Estimated by a model fitted to DFT

formula; system; method; result
m-hafnium(IV) oxide; Nb_Hf–Si_O complex; ML-estimated HSE06; E_bind (energy cost of separating the pair) for neutral defects 1.74 eV
β-carborundum; Sc_Si–Cu_i complex; ML-estimated HSE06; E_bind (energy cost of separating the pair) for Sc_Si^0 + Cu_i^+ → (Sc_Si–Cu_i)^+ 0.83 eV